According to ML-r2SCAN+rVV10, Ca2HgSe3(001) (C2/c) covered by cubic PtSn2(111) (remark: this method failed a lab check) has a work of separation of 0.63 J/m².
According to ML-r2SCAN+rVV10, tetragonal YSi2(103) covered by tetragonal ZnGeP2(110), coincidence cell 2 (remark: this method failed a lab check) has a work of separation of 1.16 J/m².